All values below are estimates from a machine-learned model of what the named method would give, not calculations or measurements. Some random noise has been added.

Modelling tin at a site normally held by Si at the RuO$_2$/Si(001) interface (remark: an idealized interface) with surrogate DFT (r2SCAN), one finds that the segregation energy (dopant energy at the best interface site minus that inside the semiconductor) is -0.8 eV.
For the binding energy Eb for neutral pair from neutral constituents (> 0 is attractive) for C on Al's site next to interstitial Na in zinc-blende AlAs (F-43m), the surrogate hybrid DFT (HSE06) value is 0.6 eV.
At the surrogate DFT (r2SCAN) level, the relaxed film-substrate work of separation for an overlayer of In(101) on TiSi(210) (FeB structure) with an amount of aluminum equivalent to 0.33 ML at the buried interface (remark: not checked against measurements) is 1.4 J/m².
Checked the surrogate DFT (r2SCAN) segregation energy (energy change on moving the dopant from inside the semiconductor to its most stable interface site) for an interface between PdGa$_5$ and Si(110) containing phosphorus at a site normally held by Si (remark: an idealized interface) and got -0.7 eV.
Using surrogate DFT (r2SCAN), we find that the segregation energy (dopant energy at the best interface site minus that inside the semiconductor) for interstitial chlorine where ZrSi meets Ge(111) (remark: an idealized interface) is about -3.1 eV.
Within the surrogate DFT (r2SCAN) approximation, the interface segregation energy (referenced to the dopant inside the semiconductor, negative if the best interface site attracts it) for the ReSi (relaxed from COD 4124670)/Si(111) interface with the Li_i defect (remark: an idealized interface) takes the value about -0.48 eV.
Entry for magnesium on a host lattice site at the interface of Ru$_2$Si on Ge(110) (remark: an idealized interface): surrogate DFT (r2SCAN) segregation energy per dopant atom = about -1.43 eV.
The surrogate hybrid DFT (HSE06) prediction for the binding energy Eb (neutral pair from neutral constituents, energy cost of separating the pair) of Mo replacing Ce adjacent to interstitial Na in ceria (CeO2) (Fm-3m, No. 225) is 0.97 eV.
As for Pt(111) on Nb$_2$O$_5$(111) (B-type pentoxide structure) with 12.9 atoms/nm² of phosphorus where the two meet (remark: not checked against measurements), the interfacial work of separation with surrogate DFT (r2SCAN) comes out at about 0.3 J/m².
For the relaxed work of separation (impurity left on the energetically preferred surface) for the Ir(001)/ReO$_3$(110) (rhenium trioxide structure) boundary decorated with zirconium impurities at 2.5e14 cm⁻² (remark: not checked against measurements), the surrogate DFT (r2SCAN) value is 1.6 J/m².
Evaluating the best-site segregation energy (interface minus semiconductor interior) for an interstitial sulfur atom at the Al/SiGe(110) interface (remark: an idealized interface) with surrogate DFT (r2SCAN) gives about -1.4 eV.
